Estimates from a network trained on simulations for possibly hypothetical materials:

When CsMn2CrF8 [C2/m] is calculated with ML-r²SCAN+U, the gap slope with pressure is -10 meV/GPa.
We ran ML-r²SCAN+rVV10 on In2Ga6Ag4Se11 [P1] and found that its gap slope with pressure is 33 meV/GPa.
We ran ML-r²SCAN+rVV10 on Te12H8O10P2W2 [P-1] and found that its gap slope with pressure is -99 meV/GPa.
We ran ML-r²SCAN on ThS2 [Fd-3m] and found that its gap slope with pressure is -24 meV/GPa.
When CaMoO4 [Pmn2_1] is calculated with ML-r²SCAN, the gap slope with pressure is -7 meV/GPa.
We ran ML-r²SCAN+rVV10 on BaAgBiTe3 [P21/m] and found that its gap slope with pressure is 43 meV/GPa.
We ran ML-r²SCAN+U on MgFeZr4O10 [Amm2] and found that its gap slope with pressure is -14 meV/GPa.
When C6H10Cu4F4N8S2 [P-1] is calculated with ML-r²SCAN+rVV10, the gap slope with pressure is 0 meV/GPa.
When Be2TeSe [P4/nmm] is calculated with ML-r²SCAN+rVV10, the gap slope with pressure is -43 meV/GPa.
We ran ML-r²SCAN on Y(CO3)F [P-62m] and found that its gap slope with pressure is 25 meV/GPa.
When Sr2RuF8 [C2/m] is calculated with ML-r²SCAN, the gap slope with pressure is -4 meV/GPa.
We ran ML-r²SCAN on BaIn2P2 [R-3m] and found that its gap slope with pressure is 82 meV/GPa.